Estimates for ideal, clean interfaces

crystal, theory, remark, separation work [J/m2]
hexagonal ScB₂(101̄1) deposited on cubic LiZn(110), estimated r2SCAN+rVV10, -, 2.3
I4/mmm TiH2(101) on Fm-3m CaSe(100), estimated r2SCAN+rVV10, this method failed a lab check: work of separation, 0.5
cubic Cu(100) deposited on monoclinic MoO₂(010), estimated r2SCAN+rVV10, -, 1.4
tetragonal Pt₃Ge(211) deposited on cubic TbMg(111), estimated r2SCAN+rVV10, -, 4
monoclinic Pb₂O₃(101̄) deposited on tetragonal GeO₂(100), estimated r2SCAN+rVV10, -, 1
tetragonal TiAl(001) deposited on orthorhombic Pd₃S(001), estimated r2SCAN+rVV10, -, 4.5
I-42d CuInS2(110) on P3121 Se(10-10), estimated r2SCAN+rVV10, -, 0.3
cubic TaN(100) deposited on hexagonal Zr₂InN(0001), estimated r2SCAN+rVV10, -, 3.1